Surrogate-model predictions

{"formula": "hexagonal YCo5(11-21)/hexagonal Ni3N(10-11) interface", "xc": "ML-estimated r²SCAN+rVV10", "work of separation per unit area [J/m2]": 4.06}
{"formula": "P-3m1 Er2O2Se(0001) on Pnnm InS(010)", "xc": "ML-estimated r²SCAN+rVV10", "work of separation per unit area [J/m2]": 0.91}
{"formula": "cubic Nb3Au(100)/tetragonal TiAl3(112) interface", "xc": "ML-estimated r²SCAN+rVV10", "work of separation per unit area [J/m2]": 4.04}
{"formula": "tetragonal IrO2(100)/cubic Co2MnSn(100) interface", "xc": "ML-estimated r²SCAN+rVV10", "work of separation per unit area [J/m2]": 3.91}
{"formula": "Pm-3m Ti3InN(100) on Fm-3m Al(111)", "xc": "ML-estimated r²SCAN+rVV10", "work of separation per unit area [J/m2]": 2.73}
{"formula": "Pbcn AlTaO4(001) on P63/mmc BN(0001)", "xc": "ML-estimated r²SCAN+rVV10", "work of separation per unit area [J/m2]": 0.37}
{"formula": "P-6m2 WC(10-10) on Pm-3m ScRh3(110)", "xc": "ML-estimated r²SCAN+rVV10", "work of separation per unit area [J/m2]": 4.73}
{"formula": "cubic Co2MnGe(100)/orthorhombic Ir3Si4(100) interface", "xc": "ML-estimated r²SCAN+rVV10", "work of separation per unit area [J/m2]": 4.45}